A fitted model's guesses for real and hypothetical materials.

BaAu2Zn5 (Immm) by ML-r²SCAN → localized surface plasmon resonance quality factor −ε$_{1}$/ε$_{2}$ at 633 nm 0.89
tetragonal La$_{4}$Ta$_{6}$AlGePd$_{4}$Pt$_{4}$ (P4mm) by ML-r²SCAN → localized surface plasmon resonance quality factor −ε$_{1}$/ε$_{2}$ at 633 nm 0.04
orthorhombic CoAu$_{6}$Al (Amm2) by ML-r²SCAN → localized surface plasmon resonance quality factor −ε$_{1}$/ε$_{2}$ at 633 nm 0.74
Ba4MgAu (P-1) by ML-r²SCAN → localized surface plasmon resonance quality factor −ε$_{1}$/ε$_{2}$ at 633 nm 0.72
orthorhombic La$_{2}$Pt$_{3}$Al$_{4}$Si$_{2}$ (Cmmm) by ML-r²SCAN → localized surface plasmon resonance quality factor −ε$_{1}$/ε$_{2}$ at 633 nm 0.30
AlNi12Be6 (R-3m) by ML-r²SCAN → localized surface plasmon resonance quality factor −ε$_{1}$/ε$_{2}$ at 633 nm 0.52
orthorhombic GdMg$_{2}$Fe$_{6}$NiSn (Pnma) by ML-r²SCAN → localized surface plasmon resonance quality factor −ε$_{1}$/ε$_{2}$ at 633 nm 0.17
tetragonal Ga$_{3}$Ir (P4/mmm) by ML-r²SCAN → localized surface plasmon resonance quality factor −ε$_{1}$/ε$_{2}$ at 633 nm 0.14
MoSi2-type Ni$_{2}$Ta by ML-r²SCAN → localized surface plasmon resonance quality factor −ε$_{1}$/ε$_{2}$ at 633 nm 0.02
triclinic Lu$_{4}$B$_{3}$C$_{4}$ (P$\bar{1}$) by ML-r²SCAN → localized surface plasmon resonance quality factor −ε$_{1}$/ε$_{2}$ at 633 nm 0.00
La19Co2P3Au15 (R-3m) by ML-r²SCAN → localized surface plasmon resonance quality factor −ε$_{1}$/ε$_{2}$ at 633 nm 0.34
orthorhombic Ba$_{2}$Ni (Pnnm) by ML-r²SCAN → localized surface plasmon resonance quality factor −ε$_{1}$/ε$_{2}$ at 633 nm 0.16
trigonal Ca$_{2}$HfMnZn$_{6}$Rh$_{6}$ (P$\bar{3}$m1) by ML-r²SCAN → localized surface plasmon resonance quality factor −ε$_{1}$/ε$_{2}$ at 633 nm 0.15
orthorhombic CaPt$_{2}$Mg$_{5}$ (Immm) by ML-r²SCAN → localized surface plasmon resonance quality factor −ε$_{1}$/ε$_{2}$ at 633 nm 1.26
tetragonal TmYPt$_{5}$Si$_{2}$ (P4/mmm) by ML-r²SCAN → localized surface plasmon resonance quality factor −ε$_{1}$/ε$_{2}$ at 633 nm 0.09
orthorhombic Y2NiIrAl4 (Amm2, no. 38) by ML-r²SCAN → localized surface plasmon resonance quality factor −ε$_{1}$/ε$_{2}$ at 633 nm 0.10
cubic La$_{4}$Bi$_{3}$S (Pm$\bar{3}$m) by ML-r2SCAN+rVV10 → localized surface plasmon resonance quality factor −ε$_{1}$/ε$_{2}$ at 633 nm 0.01
monoclinic FeSn$_{2}$IrPd$_{2}$Au$_{3}$ (C2/m) by ML-r²SCAN → localized surface plasmon resonance quality factor −ε$_{1}$/ε$_{2}$ at 633 nm 0.19
ZrScAlZn3BiW21 (F-43m) by ML-r²SCAN → localized surface plasmon resonance quality factor −ε$_{1}$/ε$_{2}$ at 633 nm 0.01
Sr2MnMoPt11Rh5 (Pmmm) by ML-r²SCAN → localized surface plasmon resonance quality factor −ε$_{1}$/ε$_{2}$ at 633 nm 0.35
tetragonal NiRh$_{4}$Pd$_{5}$ (P4/mmm) by ML-r²SCAN → localized surface plasmon resonance quality factor −ε$_{1}$/ε$_{2}$ at 633 nm 1.03
Mn2Fe3Cu2Ni9 (P4mm) by ML-r²SCAN → localized surface plasmon resonance quality factor −ε$_{1}$/ε$_{2}$ at 633 nm 0.26
Ti5RhGa6 (Immm) by ML-r²SCAN → localized surface plasmon resonance quality factor −ε$_{1}$/ε$_{2}$ at 633 nm 0.04
Y3Ag2In2 (C2/m) by ML-r²SCAN → localized surface plasmon resonance quality factor −ε$_{1}$/ε$_{2}$ at 633 nm 0.18
hexagonal YAl$_{3}$Ge$_{2}$ (P6/mmm) by ML-r²SCAN → localized surface plasmon resonance quality factor −ε$_{1}$/ε$_{2}$ at 633 nm 0.39
V2MoRu (P4/mmm) by ML-r²SCAN → localized surface plasmon resonance quality factor −ε$_{1}$/ε$_{2}$ at 633 nm 0.05
monoclinic Pt$_{5}$In$_{2}$Sn (Cm) by ML-r²SCAN → localized surface plasmon resonance quality factor −ε$_{1}$/ε$_{2}$ at 633 nm 0.21
hexagonal Sc$_{12}$Ta$_{16}$MnPd$_{7}$ (P$\bar{6}$2c) by ML-r²SCAN → localized surface plasmon resonance quality factor −ε$_{1}$/ε$_{2}$ at 633 nm 0.17
rhombohedral CoCu (R$\bar{3}$m) by ML-r²SCAN → localized surface plasmon resonance quality factor −ε$_{1}$/ε$_{2}$ at 633 nm 0.60
orthorhombic Bi$_{4}$B$_{2}$Ir$_{3}$Pd$_{3}$ (Cmc2$_{1}$) by ML-r²SCAN → localized surface plasmon resonance quality factor −ε$_{1}$/ε$_{2}$ at 633 nm 0.07
rhombohedral MnTiN$_{2}$ (R$\bar{3}$m) by ML-r²SCAN → localized surface plasmon resonance quality factor −ε$_{1}$/ε$_{2}$ at 633 nm 0.08
TbTe3 (Cmcm) by ML-r2SCAN+rVV10 → localized surface plasmon resonance quality factor −ε$_{1}$/ε$_{2}$ at 633 nm 1.42